Estimated by a model fitted to DFT

At the estimated r2SCAN+rVV10 level, P42/mnm SnO2(100) on P63/mmc MoSe2(0001) shows a work of separation of 0.3 J/m².

At the estimated r2SCAN+rVV10 level, tetragonal ScVO₄(101)/cubic ErAuSn(110) shows a work of separation of 1.6 J/m².

According to estimated r2SCAN+rVV10, Rh(001) on TiB(210) (FeB structure) (remark: this method has passed no lab check, and failed one on pairs that react) has a work of separation of 5.4 J/m².

At the estimated r2SCAN+rVV10 level, I-4 Ni3P(100) on Pm-3m ScPt(110) shows a work of separation of 3.1 J/m².

At the estimated r2SCAN+rVV10 level, CuAu(101) on MgWO4(010) (wolframite structure) (remark: this method failed a lab check: a work of adhesion's change between two substrates) shows a work of separation of 0.6 J/m².

According to estimated r2SCAN+rVV10, rhombohedral MgAl₂Se₄(0001)/orthorhombic Ca₃GeO(110) has a work of separation of 0.4 J/m².

At the estimated r2SCAN+rVV10 level, cubic TiIr₃(111)/trigonal Ge₂As₂Te₅(0001) (remark: this method failed a lab check: work of separation) shows a work of separation of 1.9 J/m².

At the estimated r2SCAN+rVV10 level, tetragonal CuMnAs(100)/cubic MgS(100) (remark: this method failed a lab check: work of separation) shows a work of separation of 0.6 J/m².

At the estimated r2SCAN+rVV10 level, Pmn21 Cu3AsS4(110) on Immm Na2PtO2(010) shows a work of separation of 0.8 J/m².

At the estimated r2SCAN+rVV10 level, cubic GaP(111)A/cubic Li₂S(111) shows a work of separation of 0.9 J/m².

At the estimated r2SCAN+rVV10 level, B1 NdTe(100)/cubic ErNiSb(110) (remark: this method failed a lab check: work of separation) shows a work of separation of 1.4 J/m².

At the estimated r2SCAN+rVV10 level, cubic SrSe(100)/orthorhombic Sr₂Ge(100) shows a work of separation of 0.7 J/m².

According to estimated r2SCAN+rVV10, rock-salt NbN(100)/cubic Fe(100) has a work of separation of 2.8 J/m².

At the estimated r2SCAN+rVV10 level, Fe2P-type Pd₂Si(101̄0)/cubic ScPt(110) shows a work of separation of 3 J/m².

According to estimated r2SCAN+rVV10, chalcopyrite CaGeN₂(110)/hexagonal InN(101̄0) has a work of separation of 1.3 J/m².

According to estimated r2SCAN+rVV10, CoAl(110)/LaScO₃(001) (remark: this method failed a lab check: a work of adhesion's change between two substrates) has a work of separation of 1.6 J/m².